Surrogate-model predictions

monoclinic ZrO2 (space group #14), (F_i + Mn_Zr) complex | ML-predicted HSE06 | binding energy (positive if they attract) (Fermi level at the conduction band's bottom): -0.25 eV
Si, (Mn_i + Se_Si) complex | ML-estimated HSE06 (remark: shallow levels aren't counted) | transition level above valence band (+1/0): 1.05 eV
alpha-quartz SiO2 (space group P3221), vacancy of Si next to interstitial Cr | ML-estimated HSE06 | binding energy (positive if they attract) (v_Si(0) + Cr_i(+1) → v_Si–Cr_i(+1)): 5 eV
antiferrodistortive SrTiO3, (Cu_i + C_O) complex | ML-predicted HSE06 | binding energy (positive if they attract) (C_O(+6) + Cu_i(+2) → C_O–Cu_i(+8)): -0.3 eV